Machine-learning estimates, not calculations

hafnium oxide in No. 29, vanadium interstitial defect paired with a Zr-on-Hf substitution; ML-predicted HSE06 hybrid DFT; binding energy for Zr<sub>Hf</sub><sup>0</sup> + vanadium<sub>i</sub><sup>1-</sup> -> (Zr<sub>Hf</sub>-vanadium<sub>i</sub>)<sup>1-</sup> (positive if bound) 0.18 eV
InGaZnO4 in P2/m, Zn at a site normally held by In directly beside Hf at a site normally held by Zn, an ordered alloy; surrogate HSE06; stabilization energy of the pair in Hf_Zn(+2) + Zn_In(0) → Hf_Zn–Zn_In(+2) 0.15 eV
wurtzite GaN in P63mc, complex of a Mo atom occupying a Ga site and Zn replacing a Ga atom; ML-predicted HSE06; binding energy (positive if they attract) (Mo_Ga(+2) + Zn_Ga(-1) → Mo_Ga–Zn_Ga(+1)) 1.02 eV
β-Ga2O3 in C2/m, lutetium at a gallium site paired with a hydrogen atom at an interstitial site; estimated HSE06; binding energy, neutral complex from neutral partners 0.1 eV
silicon, Se in place of one Si atom next to an extra, interstitial Na atom; estimated HSE06; charge-conserving binding energy for Se_Si(+1) + Na_i(+1) → Se_Si–Na_i(+2) -0.21 eV
monoclinic ZrO2 in P21/c, substitutional F on the O sublattice paired with a W_Zr substitution; ML-estimated HSE06; binding energy (attraction positive) for F_O(+1) + W_Zr(-1) → F_O–W_Zr(0) 0.3 eV
α-quartz SiO2 in P3221, Mg on the Si site paired with a vacancy on the Si site; surrogate HSE06; complex binding energy with E_F at mid-gap 2.12 eV
Hf0.5Zr0.5O2 in hafnia's polar orthorhombic form, with Hf and Zr in alternate (001) planes, complex of Fe substituting for Zr and an extra Na atom between lattice sites at nearest-neighbour separation; ML-HSE06; Fermi-level-dependent binding energy at mid-gap 0.55 eV